Read every value below as a machine-learned estimate of what the stated method would give, not as a calculation or measurement. Some random noise has been added.

In the ML-estimated hybrid DFT (HSE06) description of a single NV defect in silicon with the platinum interstitial attached, the interstitial binding energy (relative to the existing neutral cluster and a distant neutral interstitial, positive if bound) is about 4.3 eV.
At the ML-estimated hybrid DFT (HSE06) level, the interstitial binding energy (relative to the existing neutral cluster and a distant neutral interstitial, positive if bound) for the complex formed when the chromium interstitial joins a vacant site bordered by four In in substitutional positions in Si is about 1.45 eV.
The ML-estimated hybrid DFT (HSE06) data give the binding energy (positive if they attract) (between neutral defects) for the aluminum interstitial complexed with a substitutional tantalum impurity at the germanium site in zinc blende SiGe (F-43m, ordered alloy structure) as 2.0 eV.
Within ML-estimated hybrid DFT (HSE06), the complex binding energy (positive means attraction) for neutral defects for the $\mathrm{Mn_{i}}$-$\mathrm{Mn_{i}}$ complex in diamond-cubic Ge (Fd-3m, #227) comes to 2.59 eV.
Based on ML-estimated hybrid DFT (HSE06), the binding energy (positive if they attract) (between neutral defects) for a Li–Nb defect pair (Liᵢ–Nb_Si) in diamond cubic Si is estimated at 0.9 eV.
Question: For a pair made of Ta in an interstitial position and Na on a lattice site in Ge, what is the complex binding energy (positive = bound) for neutral defects in ML-estimated hybrid DFT (HSE06)? Answer: 2.6 eV.
Property: trapping energy (energy released when the neutral cluster binds one more neutral interstitial); system: the defect in diamond-cubic Ge (Fd-3m) made by adding one iron atom in an interstitial position to a vacancy whose nearest neighbours include three Zn; ML-estimated hybrid DFT (HSE06) value: 1.83 eV.
For a system consisting of the complex formed when silver at an interstitial site joins the Zn4V complex in α-Ge, the ML-estimated hybrid DFT (HSE06) trapping energy (energy released when the neutral cluster binds one more neutral interstitial) is 3.2 eV.
The value we adopt for the ML-estimated hybrid DFT (HSE06) neutral-interstitial binding energy of the defect in diamond-cubic germanium made by adding one oxygen atom in an interstitial position to a dopant-vacancy complex of composition InV is about 1.9 eV.
Applied to a Cr interstitial complexed with substitutional S in diamond cubic silicon, ML-estimated hybrid DFT (HSE06) gives the association energy for neutral pair from neutral constituents (> 0 is attractive) as 0.5 eV.
Entry for the defect in germanium made by adding an interstitial silver atom to a complex of one vacancy and two Bi on adjoining lattice sites: ML-estimated hybrid DFT (HSE06) interstitial detachment energy (cost of moving the added interstitial far from the cluster, all species neutral) = about 2.3 eV.
Modelling the vacancy-centred AlAs3V cluster in Ge (remark: all defects neutral) with ML-estimated hybrid DFT (HSE06), one finds that the total binding energy is 5.1 eV.
For Se on Ge's site next to Ta on Ge's site in zinc-blende SiGe (F-43m, an ordered alloy), the binding energy (neutral pair from neutral constituents, positive = bound) at the ML-estimated hybrid DFT (HSE06) level of theory is 0.7 eV.
For the interstitial binding energy (relative to the existing neutral cluster and a distant neutral interstitial, positive if bound) of the defect in diamond cubic Si made by adding interstitial tantalum to the Zn2V cluster, ML-estimated hybrid DFT (HSE06) yields about 2.8 eV.
